At the ML-r²SCAN level, Pd and In on each other's sites in Hf2Zr3In15Pd3 (Cm) (charge: 0) shows a formation energy of a pair of neighbouring anti-site defects of 0.90 eV.
According to ML-r²SCAN+rVV10, the Au(100)/monolayer antimonene junction has an unrelaxed work of separation W_sep of 1.07 J/m².
According to ML-r²SCAN+rVV10, GeSb2S4 (R-3m, #166) has a shear modulus μ of 24.9 GPa.
According to ML-r²SCAN with HSE06 band edges, a La5Si3 contact on SiGe(001) (remark: this method failed a lab check) has a Schottky barrier height for electrons of 0.41 eV.
At the ML-HSE06 level, Ag2TeS (Cmmm) shows a ΔHf of -0.02 eV/atom.
At the ML-r²SCAN with HSE06 band edges level, a Ni2In contact on In2AsP(001) (remark: this method failed a lab check) shows a Schottky barrier height for electrons of -0.02 eV.
At the ML-r²SCAN+rVV10 level, a Re(0001)/Si-terminated Mo3Si(110) stack (remark: this method failed a lab check) shows a W_sep of 4.43 J/m².
At the ML-HSE06 with spin–orbit coupling level, an InSb/MgTe heterostructure, strained to MgS0.0625Te0.9375 (001) (remark: this method failed a lab check) shows a valence band discontinuity ΔEv (positive if higher in InSb) of 1.56 eV.
According to ML-PBEsol with spin–orbit coupling, the Sc-Rh-In compound ScRh2In (P4/mmm, #123) has an intrinsic resistivity at 300 K of 11.4 μΩ-cm.
At the ML-r²SCAN level, RuPt6Rh2 (P-3m1) (remark: without LO-TO splitting) shows a top zone-centre optical mode of 231 cm^-1.
According to ML-r²SCAN, an ErZn12 contact on CdZnTe2(001) has an interface energy of 0.60 J/m².
At the ML-r²SCAN+U level, V2Zr3Hf3Rb4O19 (P4/mmm, #123) shows an electron effective mass m* of 1.72 mₑ.